Learned estimates of DFT results for real and hypothetical materials.

We ran ML-HSE06+SOC on In$_{0.125}$Al$_{0.1875}$Ga$_{0.6875}$N/Ga$_{0.875}$Al$_{0.125}$N, strained to ZnO (10−10) (remark: this method failed a lab check) and found that its valence band offset of In$_{0.125}$Al$_{0.1875}$Ga$_{0.6875}$N with respect to Al$_{0.125}$Ga$_{0.875}$N is 0.00 eV.

When the boron–titanium anti-site defect pair in NiTiB$_{4}$ (P6/mmm) (charge: 0) is calculated with ML-r2SCAN, the swap energy ΔE$_{swap}$ for two nearby atoms is 6.31 eV.

We ran ML-r2SCAN+rVV10 on the cubic Li$_{2}$Se(111)/β-SiB$_{3}$(100) interface (remark: this method failed a lab check) and found that its work of separation is 1.03 J m⁻².

We ran ML-r2SCAN on the TiO$_{2}$(20-1) surface (C2/m) and found that its E$_{vac}$ − E$_{VBM}$ is 7.58 eV.

When FeAl$_{3}$Zr$_{24}$Y$_{8}$ (P4/mmm) is calculated with ML-r2SCAN, the intraband plasma frequency is 2.20 eV.

We ran ML-r2SCAN on SnGeIrPdF$_{12}$ (P-1) and found that its shear modulus G is 15.3 GPa.

When LiHf5Zn6 (Immm) is calculated with ML-r2SCAN, the bulk modulus B$_{0}$ is 109 GPa.

When the cubic Ta$_{3}$Al$_{2}$C(100)/zircon-type HfSiO$_{4}$(101) interface is calculated with ML-r2SCAN+rVV10 (remark: this method failed a lab check), the work of separation is 2.17 J m⁻².

We ran ML-DD-RSH-CAM on an In-for-Cd substitution in ordered Mg$_{0.5}$Cd$_{0.5}$Te (P-4m2) (remark: further charges may be stable) and found that its (+/0) donor level above the valence band is 2.48 eV.

We ran ML-r2SCAN with HSE06 band edges on an Au$_{3}$Zn/H-terminated diamond(111) Schottky junction (remark: this method failed a lab check) and found that its E$_{c}$ − E$_{F}$ at the interface is 4.84 eV.

When TaLa$_{2}$KO$_{6}$ (C2/m) (temperature: 300 K) is calculated with ML-r2SCAN, the monoisotopic lattice thermal conductivity is 4.2 W/mK.

We ran ML-r2SCAN+rVV10 on the interface between Al(001) and Ta$_{2}$Si(112) (CuAl2 type) (remark: this method failed a lab check) and found that its work of separation is 3.22 J m⁻².